ML-DFT-r2SCAN predicts that the (101) facet of Nb₂Rh₂InSb (space group I4̄2d) has a valence band maximum below the vacuum level of 4.2 eV. ML-DFT-r2SCAN gives Sr₃Cu₆SnSb₁₃ (space group P4/nmm) an electrical resistivity at 300 K of 42 μΩ·cm. ML-r2SCAN+rVV10 with HSE06 band edges predicts that monolayer PtSe2 on Au(100) (remark: this method failed a lab check) has an n-type barrier height of 0.9 eV. ML-DFT-r2SCAN gives the (001) facet of CeScMn (space group I4/mmm) a WF of 2.7 eV. ML-DFT-r2SCAN predicts that Li2CdMn3O8 (space group P213) has a heat of formation of -2.0 eV per atom. ML-r2SCAN on a learned potential's paths gives Nb vacancy hopping in Bi₃TiNbO₉ (bismuth titanate niobate) (space group I4mm) (ion charge: 3, path: the easiest) a migration energy of 2.9 eV. ML-HSEsol predicts that Mo₂SiS₆ (space group Aem2) (remark: without LO-TO splitting) has a highest phonon wavenumber at q = 0 (without LO–TO splitting) of 563 cm^-1. ML-DFT-r2SCAN predicts that TiMoRu₂ (space group Fm3̄m) (remark: without LO-TO splitting) has a highest phonon wavenumber at q = 0 (without LO–TO splitting) of 228 cm^-1. ML-r2SCAN+rVV10 with HSE06 band edges predicts that the rhombohedral Ni₃S₂ (011̄2)/orthorhombic SrSnO₃ (010) contact (remark: this method failed a lab check) has an n-type barrier height of 0.9 eV. ML-DFT-r2SCAN gives a neutral vacant Ta site in Ca₂Ta₂O₇ (calcium pyrotantalate) (space group P1̄) (Ta-rich) an E_f of 14.3 eV. ML-r2SCAN+U gives Ca₂NbMoO₆ (space group C2/m) a heat of formation of -3.0 eV per atom. ML-DFT-r2SCAN gives the (010) facet of Y₂Ag (space group Pnma) a WF of 3.3 eV.